Ba₂RhZn₁₆ (space group Cm, No. 8)
functional: ML-r²SCAN, quasi-harmonic to first order
direction-averaged linear expansion coefficient αL(300 K) computed with the r2SCAN functional: 19.8 ×10⁻⁶ K⁻¹

NiBeGa (space group Aea2, No. 41)
functional: ML-r²SCAN, quasi-harmonic to first order
direction-averaged linear expansion coefficient αL(300 K) computed with the r2SCAN functional: 12.4 ×10⁻⁶ K⁻¹

TbNbO₄ (space group P2/c, No. 13)
functional: ML-r²SCAN, quasi-harmonic to first order
direction-averaged linear expansion coefficient αL(300 K) computed with the r2SCAN functional: 7.8 ×10⁻⁶ K⁻¹

RbN₃ (space group Pa3̄, No. 205)
functional: ML-r²SCAN, quasi-harmonic to first order
direction-averaged linear expansion coefficient αL(300 K) computed with the r2SCAN functional: 38.9 ×10⁻⁶ K⁻¹

ErTa₅Zn₂B₂C₅ (space group P4₂/mmc, No. 131)
functional: ML-r²SCAN, quasi-harmonic to first order
direction-averaged linear expansion coefficient αL(300 K) computed with the r2SCAN functional: 6.2 ×10⁻⁶ K⁻¹

V₆₄RhAl₃₁C₃₂ (space group P6̄m2, No. 187)
functional: ML-r²SCAN, quasi-harmonic to first order
direction-averaged linear expansion coefficient αL(300 K) computed with the r2SCAN functional: 7.2 ×10⁻⁶ K⁻¹

MgNiCu₂Sb₂ (space group I2₁2₁2₁, No. 24)
functional: ML-r²SCAN+rVV10, quasi-harmonic to first order
direction-averaged linear expansion coefficient αL(300 K) computed with the r2SCAN functional: 14.8 ×10⁻⁶ K⁻¹

AlGaRh₂Se₆ (space group Pnma, No. 62)
functional: ML-r²SCAN, quasi-harmonic to first order
direction-averaged linear expansion coefficient αL(300 K) computed with the r2SCAN functional: 7.9 ×10⁻⁶ K⁻¹

ScSb (space group Fm-3m)
functional: ML-r²SCAN+rVV10
average linear thermal expansion coefficient at 300 K: 10.6 ×10⁻⁶ K⁻¹

Ca₄C₅ (space group I4/m, No. 87)
functional: ML-r²SCAN, quasi-harmonic to first order
direction-averaged linear expansion coefficient αL(300 K) computed with the r2SCAN functional: 11.7 ×10⁻⁶ K⁻¹

ThAg₂Si₂ (space group I4/mmm, No. 139)
functional: ML-DFT (r2SCAN)
average linear thermal expansion coefficient at 300 K: 12.7 ×10⁻⁶ K⁻¹

ScAs₃ (space group Pm3̄m, No. 221)
functional: ML-DFT (r2SCAN)
average linear thermal expansion coefficient at 300 K: 18.7 ×10⁻⁶ K⁻¹